Compound  Symmetry  Functional  Spectral width of the hyperbolic regime [eV]
YPtCu  No. 189  ML-DFT (r2SCAN)  0.000
Zn2CuGa5  No. 55  ML-DFT (r2SCAN)  0.000
HfV7Ge8  R3m  ML-DFT (r2SCAN)  0.000
AuGa4P2  No. 65  ML-DFT (r2SCAN)  0.000
La2Mg4RhIr  No. 38  ML-DFT (r2SCAN)  0.000
CuIrSi  No. 69  ML-DFT (r2SCAN)  0.000
Mg2TaRh5Ni2  No. 127  ML-DFT (r2SCAN)  0.000
Ag2Au3Sn  No. 65  ML-DFT (r2SCAN)  0.000
Mg2Co2Ga  No. 71  ML-DFT (r2SCAN)  0.000
BaLa(AsO4)2  No. 28  ML-DFT (r2SCAN)  0.034
Mg5In6Zr  No. 71  ML-DFT (r2SCAN)  0.000
CaGaAl  No. 156  ML-DFT (r2SCAN)  0.001
W2Mg2Au3  No. 166  ML-DFT (r2SCAN)  0.000
ordered Ba0.6Sr0.4Ni2As3  No. 63  ML-DFT (r2SCAN)  0.000
Ni4AlSi3  No. 162  ML-DFT (r2SCAN)  0.000
La2Mg2Pd4B  I4/mmm  ML-DFT (r2SCAN)  0.000
CaZrSb2Pt10  No. 63  ML-DFT (r2SCAN)  0.000
Sc4Ta2In3N3  No. 15  ML-DFT (r2SCAN)  0.000
Hf6Ga4OsW7  No. 123  ML-DFT (r2SCAN)  0.000
Mo2P3  No. 139  ML-DFT (r2SCAN)  0.000
In6Cu2Pt  Immm  ML-DFT (r2SCAN)  0.000
ScAl5Cd6  No. 65  ML-DFT (r2SCAN)  0.000
Ba3CuB21Mo24Pt7  Cmcm  ML-DFT (r2SCAN)  0.000
CaAgZn2Ga2  No. 33  ML-DFT (r2SCAN)  0.000